Rough figures, taken from calculations and perturbed at random.

We report the approximate r2SCAN diffusional activation energy for vacancy-mediated Nb diffusion on the Ni sublattice in fcc Ni (Fm-3m, #225) as about 2.89 eV.
Approximate r2SCAN diffusional activation energy for vacancy-mediated Zn diffusion on the Cu sublattice in fcc Cu (Fm-3m, #225): about 1.89 eV.
In the case of Ga migration by the vacancy mechanism in W (Im-3m, bcc, on W's site, paired with a vacancy of W), the diffusional activation energy from approximate r2SCAN is 5.11 eV.
Question: For vacancy-mediated Zn diffusion on the Rh sublattice in fcc Rh (Fm-3m, #225), what is the diffusional activation energy in approximate r2SCAN? Answer: about 3.70 eV.
For vacancy-mediated Ti diffusion on the Rh sublattice in fcc Rh (Fm-3m, #225), we find the approximate r2SCAN diffusional activation energy to be 3.52 eV.
For reference, the approximate r2SCAN diffusional activation energy for vacancy-mediated Au diffusion on the Al sublattice in fcc Al (Fm-3m, #225) is 1.4 eV.
The value we adopt for the approximate r2SCAN diffusional activation energy of vacancy-mediated Mn diffusion on the Ta sublattice in bcc Ta (Im-3m, #229) is 3.61 eV.
The approximate r2SCAN result for the diffusional activation energy of vacancy-mediated vanadium diffusion on the Ta sublattice in bcc Ta (Im-3m, #229) is 3.86 eV.
In the case of vacancy-mediated In diffusion on the Rh sublattice in fcc Rh (Fm-3m, #225), the diffusional activation energy from approximate r2SCAN is about 3.1 eV.
The approximate r2SCAN prediction for the diffusional activation energy of vacancy-mediated Al diffusion on the Rh sublattice in fcc Rh (Fm-3m, #225) is about 3.42 eV.
At the approximate r2SCAN level, the diffusional activation energy for vacancy-mediated W diffusion on the Co sublattice in hcp Co (P6_3/mmc, #194) is about 3.0 eV.
Here the diffusional activation energy for Mn migration by the vacancy mechanism in Cu (Fm-3m, fcc, on Cu's site, paired with a vacancy of Cu) is given by approximate r2SCAN as 1.7 eV.
When vacancy-mediated Ti diffusion on the Ta sublattice in bcc Ta (Im-3m, #229) is treated with approximate r2SCAN, the diffusional activation energy is about 3.8 eV.
Note on vacancy-mediated In diffusion on the Rh sublattice in fcc Rh (Fm-3m, #225): diffusional activation energy with approximate r2SCAN is about 3.2 eV.
With exchange and correlation described by approximate r2SCAN, the diffusional activation energy for Ni migration by the vacancy mechanism in W (Im-3m, bcc, on W's site, paired with a vacancy of W) is about 4.63 eV.
